Output of a DFT surrogate for known or invented materials (not first-principles results)

When the tetragonal Ga2Mg2Sm(112) surface (space group I4/mmm) is calculated with an ML model of the study of adsorption in HSE06 (starting from r2SCAN's structures), the HSE06 adsorption energy of S is -2.08 eV. We ran ML-RPBE on the (113) surface of Ti5CoGa4 (space group P4/mmm) and found that its *CO adsorption energy ΔE from RPBE is -1.95 eV. We ran an ML model of the study of adsorption in HSE06+D4 (starting from r2SCAN's structures) on the cubic Ag3MnSe4(100) surface (space group P-43m) and found that its HSE06-D4 E_ad of H is -0.02 eV. When the (11-20) surface of HfSe (space group P-6m2) is calculated with ML-RPBE, the *CO adsorption energy ΔE from RPBE is -2.02 eV.